Compound	Symmetry	Functional	Debye temperature [K]
BaMg(SO4)2	P-1	ML-r2SCAN+U	413
AuPdTeSe2	Cmc21	ML-r2SCAN meta-GGA	166
Rb2C2	Pnma	ML-r2SCAN meta-GGA	179
AgAu2GeTe4	I-42m	ML-r2SCAN+rVV10	138
MgZnSi	I4/mmm	ML-r2SCAN meta-GGA	346
ZrGe3Zn9	C2/m	ML-r2SCAN meta-GGA	294
Zn2CoTaO6	P2_1/m	ML-r2SCAN+U	515
BaScRu2Si2N	Cm	ML-r2SCAN meta-GGA	371
Tb2Ga4O9	Pbam	ML-r2SCAN meta-GGA	456
C9H11ClNaN6	Pmn21	ML-r2SCAN+rVV10	315
La5Cu4P4O4F2	I4/mmm	ML-r2SCAN meta-GGA	373
Fe4As3S5	I4/m	ML-r2SCAN meta-GGA	511
La8HfMg2Sc2NbGa2	P4mm	ML-r2SCAN meta-GGA	211
CuMgZnF6	C2/c	ML-r2SCAN meta-GGA	425
Zr5HfN6	C2/m	ML-r2SCAN meta-GGA	631
ScNiP	P6_3/mmc	ML-r2SCAN meta-GGA	527